Task: estimate the ML-r²SCAN + SOC result for Ge24H42Br2N2S2Si2 in P-1, No. 2.
Answer: r2SCAN Eg w/ SOC 2.18 eV

Q: What does ML-r²SCAN + SOC give for Pr3Si6N11 in P4bm (remark: 4f levels left out)?
A: The r2SCAN Eg w/ SOC is 3.35 eV.

Task: estimate the ML-r²SCAN + SOC result for SrBiO2Br in Cmcm, No. 63.
Answer: r2SCAN Eg w/ SOC 3.46 eV

Task: estimate the ML-r²SCAN + SOC result for Sc4Si9Bi2O27 in P-1.
Answer: r2SCAN Eg w/ SOC 3.89 eV

Task: estimate the ML-r²SCAN + SOC result for C12H10Na2Al4O10 in P21/m.
Answer: r2SCAN Eg w/ SOC 3.85 eV

Q: What does ML-r²SCAN + SOC give for C12H2F8N2 in P2_1/c, No. 14?
A: The r2SCAN Eg w/ SOC is 2.10 eV.

Q: What does ML-r²SCAN + SOC give for RbSrVSe4 in P2_1/m, No. 11?
A: The r2SCAN Eg w/ SOC is 1.26 eV.

Q: What does ML-r²SCAN + SOC give for Sr3LaH9 in Pmma, No. 51?
A: The r2SCAN Eg w/ SOC is 2.43 eV.

Q: What does ML-r²SCAN + SOC give for C10H10Br2Cl6B2Sn in P21/c?
A: The r2SCAN Eg w/ SOC is 3.06 eV.

Q: What does ML-r²SCAN + SOC give for K2CdGeBr6 in R-3?
A: The r2SCAN Eg w/ SOC is 1.94 eV.

Task: estimate the ML-r²SCAN + SOC result for Cs6SrCl8 in Fm-3m, No. 225.
Answer: r2SCAN Eg w/ SOC 5.51 eV

Q: What does ML-r²SCAN + SOC give for Ag3AsS3 in C2/c?
A: The r2SCAN Eg w/ SOC is 1.72 eV.

Q: What does ML-r²SCAN + SOC give for Cs2Y2SnS6 in C2/m, No. 12?
A: The r2SCAN Eg w/ SOC is 1.85 eV.

Task: estimate the ML-r²SCAN + SOC result for PtSeS in C2/m, No. 12.
Answer: r2SCAN Eg w/ SOC 0.82 eV

Task: estimate the ML-r²SCAN + SOC result for C27H41NO8S in P1, No. 1.
Answer: r2SCAN Eg w/ SOC 3.71 eV

Q: What does ML-r²SCAN + SOC give for K3Rb6NaCu2O6 in P-1, No. 2?
A: The r2SCAN Eg w/ SOC is 1.41 eV.

Q: What does ML-r²SCAN + SOC give for K3VO3Se in P2_1/m, No. 11?
A: The r2SCAN Eg w/ SOC is 3.21 eV.

Task: estimate the ML-r²SCAN + SOC result for Li4P2S6 in C2/m.
Answer: r2SCAN Eg w/ SOC 3.05 eV

Q: What does ML-r²SCAN + SOC give for ordered Cd0.5Hg0.5Br2 in R-3m, No. 166?
A: The r2SCAN Eg w/ SOC is 2.23 eV.

Q: What does ML-r²SCAN + SOC give for Th2TeO5 in P2_1/c, No. 14?
A: The r2SCAN Eg w/ SOC is 2.43 eV.

Q: What does ML-r²SCAN + SOC give for Ag2ZnSiSe4 in I-42m, No. 121?
A: The r2SCAN Eg w/ SOC is 0.84 eV.

Q: What does ML-r²SCAN + SOC give for K3InS3 in P2_1/c, No. 14?
A: The r2SCAN Eg w/ SOC is 3.02 eV.

Task: estimate the ML-r²SCAN + SOC result for Li4SrN2 in I41/amd.
Answer: r2SCAN Eg w/ SOC 1.26 eV

Task: estimate the ML-r²SCAN + SOC result for WSb2O6 in Pc, No. 7.
Answer: r2SCAN Eg w/ SOC 1.87 eV